{"formula": "a-ZrO₂-Y₂O₃-Al₂O₃ (molar ratio 74.2:15.1:10.7)", "xc": "ML-r²SCAN with HSE06's shift", "remark": "a learned potential made the glass; this method failed a lab check", "estimated Tauc-plot optical bandgap [eV]": 5.3}
{"formula": "amorphous La53Ti22Zr20Ta5 oxide", "xc": "ML-r²SCAN with HSE06's shift", "remark": "a learned potential made the glass; this method failed a lab check", "estimated Tauc-plot optical bandgap [eV]": 4.7}
{"formula": "a-Sr₀.₈₆Ti₀.₁₄O₀.₁₆N₀.₆₅", "xc": "ML-r²SCAN with HSE06's shift", "remark": "a learned potential made the glass; this method failed a lab check", "estimated Tauc-plot optical bandgap [eV]": 2.4}
{"formula": "amorphous Ag19Se66S15", "xc": "ML-r²SCAN with HSE06's shift", "remark": "a learned potential made the glass; this method failed a lab check", "estimated Tauc-plot optical bandgap [eV]": 0.8}
{"formula": "a-ZnO-Bi₂O₃ (molar ratio 78:22)", "xc": "ML-r²SCAN with HSE06's shift", "remark": "a learned potential made the glass; this method failed a lab check", "estimated Tauc-plot optical bandgap [eV]": 2.9}
{"formula": "a-SiO₂-CaO-Al₂O₃ (molar ratio 76.3:16.1:7.5)", "xc": "ML-r²SCAN with HSE06's shift", "remark": "a learned potential made the glass; this method failed a lab check", "estimated Tauc-plot optical bandgap [eV]": 6.9}
{"formula": "a-Al₀.₄Si₀.₄Ti₀.₂O₁.₅₂N₀.₁₉", "xc": "ML-r²SCAN with HSE06's shift", "remark": "a learned potential made the glass; this method failed a lab check", "estimated Tauc-plot optical bandgap [eV]": 4.1}
{"formula": "amorphous Sr62La26Sc12 oxide", "xc": "ML-r²SCAN with HSE06's shift", "remark": "a learned potential made the glass; this method failed a lab check", "estimated Tauc-plot optical bandgap [eV]": 4.3}
{"formula": "amorphous Zn39Zr21S23Te17", "xc": "ML-r²SCAN with HSE06's shift", "remark": "a learned potential made the glass; this method failed a lab check", "estimated Tauc-plot optical bandgap [eV]": 1.9}
{"formula": "amorphous Si62P19B19 oxide", "xc": "ML-r²SCAN with HSE06's shift", "remark": "a learned potential made the glass; this method failed a lab check", "estimated Tauc-plot optical bandgap [eV]": 7.9}
{"formula": "a-SnO₂-MgO-SiO₂ (molar ratio 75:20:5)", "xc": "ML-r²SCAN with HSE06's shift", "remark": "a learned potential made the glass; this method failed a lab check", "estimated Tauc-plot optical bandgap [eV]": 2.6}
{"formula": "amorphous Al56La22Zr22 oxide", "xc": "ML-r²SCAN with HSE06's shift", "remark": "a learned potential made the glass; this method failed a lab check", "estimated Tauc-plot optical bandgap [eV]": 5.6}
{"formula": "a-Si₀.₇B₀.₂₅Zr₀.₀₅O₀.₈₈N₀.₆₆", "xc": "ML-r²SCAN with HSE06's shift", "remark": "a learned potential made the glass; this method failed a lab check", "estimated Tauc-plot optical bandgap [eV]": 4.3}
{"formula": "a-Ta₂O₅-Al₂O₃-BaO (molar ratio 61.8:20:18.2)", "xc": "ML-r²SCAN with HSE06's shift", "remark": "a learned potential made the glass; this method failed a lab check", "estimated Tauc-plot optical bandgap [eV]": 4.8}
{"formula": "amorphous Ge24P7Sb55Te14", "xc": "ML-r²SCAN with HSE06's shift", "remark": "a learned potential made the glass; this method failed a lab check", "estimated Tauc-plot optical bandgap [eV]": 0.3}
{"formula": "a-Si₀.₅₄K₀.₄₆O₀.₅₆N₀.₅", "xc": "ML-r²SCAN with HSE06's shift", "remark": "a learned potential made the glass; this method failed a lab check", "estimated Tauc-plot optical bandgap [eV]": 4.2}
{"formula": "a-Y₆₆Ti₂₀S₁₄", "xc": "ML-r²SCAN with HSE06's shift", "remark": "a learned potential made the glass; this method failed a lab check", "estimated Tauc-plot optical bandgap [eV]": 2.5}
{"formula": "a-Sc₂O₃-SiO₂ (molar ratio 85.2:14.8)", "xc": "ML-r²SCAN with HSE06's shift", "remark": "a learned potential made the glass; this method failed a lab check", "estimated Tauc-plot optical bandgap [eV]": 5.5}
{"formula": "a-SiO₂-K₂O-P₂O₅-Na₂O (molar ratio 63.9:23.1:9.5:3.4)", "xc": "ML-r²SCAN with HSE06's shift", "remark": "a learned potential made the glass; this method failed a lab check", "estimated Tauc-plot optical bandgap [eV]": 6.2}
{"formula": "a-Zr₆₄S₂₀Sb₁₆", "xc": "ML-r²SCAN with HSE06's shift", "remark": "a learned potential made the glass; this method failed a lab check", "estimated Tauc-plot optical bandgap [eV]": 2.7}
{"formula": "a-Hf₀.₆₂Al₀.₃₈O₀.₇₂N₀.₇₂", "xc": "ML-r²SCAN with HSE06's shift", "remark": "a learned potential made the glass; this method failed a lab check", "estimated Tauc-plot optical bandgap [eV]": 3.5}
{"formula": "amorphous Al82La10Y8 oxynitride with 30% N", "xc": "ML-r²SCAN with HSE06's shift", "remark": "a learned potential made the glass; this method failed a lab check", "estimated Tauc-plot optical bandgap [eV]": 4.7}
{"formula": "a-HfO₂-ZrO₂-SiO₂-Al₂O₃ (molar ratio 47.2:27.7:22.6:2.6)", "xc": "ML-r²SCAN with HSE06's shift", "remark": "a learned potential made the glass; this method failed a lab check", "estimated Tauc-plot optical bandgap [eV]": 5.5}
{"formula": "amorphous As16Ge19S65", "xc": "ML-r²SCAN with HSE06's shift", "remark": "a learned potential made the glass; this method failed a lab check", "estimated Tauc-plot optical bandgap [eV]": 2.4}
{"formula": "amorphous Si87Nb8Zr5 oxynitride with 36% N", "xc": "ML-r²SCAN with HSE06's shift", "remark": "a learned potential made the glass; this method failed a lab check", "estimated Tauc-plot optical bandgap [eV]": 3.7}
{"formula": "amorphous Ta80Al20 oxide", "xc": "ML-r²SCAN with HSE06's shift", "remark": "a learned potential made the glass; this method failed a lab check", "estimated Tauc-plot optical bandgap [eV]": 4.7}
{"formula": "a-Ge₆₁B₃₀Se₉", "xc": "ML-r²SCAN with HSE06's shift", "remark": "a learned potential made the glass; this method failed a lab check", "estimated Tauc-plot optical bandgap [eV]": 1.1}
{"formula": "a-La₂O₃-TiO₂ (molar ratio 40.8:59.2)", "xc": "ML-r²SCAN with HSE06's shift", "remark": "a learned potential made the glass; this method failed a lab check", "estimated Tauc-plot optical bandgap [eV]": 4.6}
{"formula": "a-Zr₀.₄₅Ca₀.₃₃Ba₀.₂₂O₀.₄N₀.₇", "xc": "ML-r²SCAN with HSE06's shift", "remark": "a learned potential made the glass; this method failed a lab check", "estimated Tauc-plot optical bandgap [eV]": 2.7}
{"formula": "a-HfO₂-Ta₂O₅-Al₂O₃-ZrO₂ (molar ratio 76:12.9:4.1:7)", "xc": "ML-r²SCAN with HSE06's shift", "remark": "a learned potential made the glass; this method failed a lab check", "estimated Tauc-plot optical bandgap [eV]": 5.0}
{"formula": "a-La₂O₃-HfO₂-Bi₂O₃-ZrO₂ (molar ratio 34.8:37.7:10.1:17.4)", "xc": "ML-r²SCAN with HSE06's shift", "remark": "a learned potential made the glass; this method failed a lab check", "estimated Tauc-plot optical bandgap [eV]": 4.1}
{"formula": "a-SrO-Bi₂O₃-Ga₂O₃ (molar ratio 63.9:19:17)", "xc": "ML-r²SCAN with HSE06's shift", "remark": "a learned potential made the glass; this method failed a lab check", "estimated Tauc-plot optical bandgap [eV]": 3.4}